# Output of a DFT surrogate for real and hypothetical materials (not simulated directly)

| Crystal | Method | Remark | Result |
|---|---|---|---|
| ruthenium dioxide (100)/ScAl3N4 (010) [wurtzite (11-20)] interface | ML-r2SCAN+rVV10 | this method failed a lab check | work of separation 2.4 J/m² |
| amorphous germanium-antimony-sulfur (34 at.% Ge, 15 at.% Sb and 51 at.% S) | ML-r2SCAN+rVV10 | a learned potential made the glass | formation energy -0.2 eV/atom |